Task: estimate the ML-r2SCAN meta-GGA result for O in Ag at 550 K.
Answer: grain boundary segregation free energy -0.37 eV

Task: estimate the ML-r2SCAN meta-GGA result for NbTa₂Sc₆ (P3̄, no. 147).
Answer: bulk resistivity at room temperature 161 uOhm cm

Q: What does ML-r²SCAN+rVV10 give for a (100)-oriented surface of B3 AgCl?
A: The ionization potential (IP) is 6.43 eV.

Task: estimate the ML-HSE06+SOC result for In0.5Al0.4375Ga0.0625As0.875Sb0.125/In0.5625Al0.4375As0.125P0.875 on InAs(001) (remark: this method failed a lab check).
Answer: ΔE_c (In₀.₅₆₂₅Al₀.₄₃₇₅As₀.₁₂₅P₀.₈₇₅ relative to In₀.₅Al₀.₄₃₇₅Ga₀.₀₆₂₅As₀.₈₇₅Sb₀.₁₂₅) 0.33 eV